Estimated by a model fitted to DFT

crystal & space group & system & theory & migration barrier [eV] \\
\hline
GeO2 & P42/mnm & Mn migration by the interstitial mechanism, rutile, charge 0 & ML-estimated r²SCAN & 0.41 \\